Calculated results with some random noise added

wurtzite GaN, B on Ga's site next to Cd on Ga's site
functional: approximate HSE06
binding energy (positive if they attract) (Fermi level at the conduction band's bottom): 0.13 eV

monoclinic HfO2, C on O's site next to Ta on Hf's site
functional: approximate HSE06
energy released by the reaction C_O(-2) + Ta_Hf(0) → C_O–Ta_Hf(-2): 0.51 eV

wurtzite AlN, Ti_Al substitutional defect directly beside a single H interstitial
functional: approximate HSE06
binding energy (positive if they attract) (Fermi level at the conduction band's bottom): 0.42 eV

low quartz (SiO2), C-on-Si substitution as a nearest neighbour of one Cu atom in an interstitial position
functional: approximate HSE06
remark: C_Si–Cu_i(-2) can rearrange into a lower defect; the host may rearrange around C_Si–Cu_i(-2); some electrons of C_Si–Cu_i(-2) may be the host's own; C_Si–Cu_i can rearrange into a lower defect; the host may rearrange around Cu_i(-1)
pair binding energy (C_Si(0) + Cu_i(-1) + e⁻ → C_Si–Cu_i(-2)): 2.36 eV

HfZrO4 [Pc], complex of substitutional C on the O site and Ti at a site normally held by Hf at nearest-neighbour separation, an ordered alloy
functional: approximate HSE06
remark: some electrons of C_O–Ti_Hf(-3) may be the host's own
complex binding energy, C_O(-2) + Ti_Hf(-1) → C_O–Ti_Hf(-3): -0.4 eV

diamond cubic Si, 1NN complex of one Au atom in place of a host Si atom with a single Mn interstitial
functional: approximate HSE06
binding energy of the complex formed via Au_Si(-1) + Mn_i(+1) → Au_Si–Mn_i(0): 2.17 eV

diamond, 1NN complex of B at a site normally held by C with Si at a site normally held by C
functional: approximate HSE06
energy released by the reaction B_C(-1) + Si_C(0) + 2 h⁺ → B_C–Si_C(+1): 1.19 eV